Estimated by a model fitted to DFT

1. Ca (001)/BaWO4 (101): estimated r2SCAN+rVV10 (remark: this method failed a lab check: a work of adhesion's change between two substrates) work of separation 0.8 J/m²
2. cubic Ti2C (111)/antiperovskite Ti3AlN (111) junction: estimated r2SCAN+rVV10 work of separation 5.8 J/m²